These calculated values have been blurred a little, so none is exact.

For Al- or Ga-site B at the AlN-on-GaN(0001) interface (areal density 2.85 × 10¹⁴ cm⁻²), the approximate DFT (r2SCAN) bulk-to-interface segregation energy ΔE$_{seg}$ (GaN bulk reference) is about 0.0 eV.
Estimated bulk-to-interface segregation energy ΔE$_{seg}$ (GaAs bulk reference) for As- or P-site N at the In$_{0.5}$Ga$_{0.5}$P-on-GaAs(001) interface (areal density 1.56 × 10¹⁴ cm⁻²) (approximate DFT (r2SCAN)): about -0.24 eV.
As for interfacial As-site N in the Al$_{0.25}$Ga$_{0.75}$As/GaAs(001) heterostructure (areal density 1.56 × 10¹⁴ cm⁻²), the bulk-to-interface segregation energy ΔE$_{seg}$ (Al$_{0.25}$Ga$_{0.75}$As bulk reference) with approximate hybrid DFT (HSE06) comes out at 0.00 eV.
When Pb replacing Ge or Si at the interface between Ge and the Si(001) substrate (areal density 1.69 × 10¹⁴ cm⁻²) is treated with approximate hybrid DFT (HSE06), the E$_{seg}$ (from bulk Si) is -0.07 eV.
For N in place of As or P at the interface of In0.5Al0.5As on InP(001) (1.43×10¹⁴ per cm²), we find the approximate hybrid DFT (HSE06) bulk-to-interface segregation energy ΔE$_{seg}$ (In$_{0.5}$Al$_{0.5}$As bulk reference) to be 0.3 eV.
Approximate DFT (r2SCAN) bulk-to-interface segregation energy ΔE$_{seg}$ (Si$_{0.5}$Ge$_{0.5}$ bulk reference) for Cu in an interfacial interstitial site of the Si$_{0.5}$Ge$_{0.5}$/Si(110) heterostructure (areal density 1.19 × 10¹⁴ cm⁻²) (remark: the alloy is an ordered stand-in): -0.24 eV.
Question: For Fe in place of Al or Ga at the interface of Al0.25Ga0.75N on GaN(0001) (2.85×10¹⁴ per cm²), what is the bulk-to-interface segregation energy ΔE$_{seg}$ (Al$_{0.25}$Ga$_{0.75}$N bulk reference) in approximate DFT (r2SCAN)? Answer: -0.02 eV.
The predicted bulk-to-interface segregation energy ΔE$_{seg}$ (Si$_{0.25}$Ge$_{0.75}$ bulk reference) for substitutional Ga on Ge or Si sites at the Ge/Si$_{0.25}$Ge$_{0.75}$(001) interface (areal density 1.59 × 10¹⁴ cm⁻²) (remark: the alloy is an ordered stand-in), using approximate DFT (r2SCAN), is -0.10 eV.
The approximate DFT (r2SCAN) value of the E$_{seg}$ (from bulk Si) for Te_Ge or Te_Si at the interface between Si and the Si$_{0.75}$Ge$_{0.25}$(001) substrate (areal density 0.83 × 10¹⁴ cm⁻²) (remark: the alloy is an ordered stand-in) is about 0.0 eV.
[approximate DFT (r2SCAN)] The bulk-to-interface segregation energy ΔE$_{seg}$ (GaAs bulk reference) for Al- or Ga-site Be at the AlAs-on-GaAs(001) interface (areal density 0.78 × 10¹⁴ cm⁻²) is 0.1 eV.
Result for GaAs on Ge(001) with Sn incorporated on Ge sites at the interface (areal density 0.78 × 10¹⁴ cm⁻²), approximate DFT (r2SCAN) level, E$_{seg}$ (from bulk Ge): -0.2 eV.
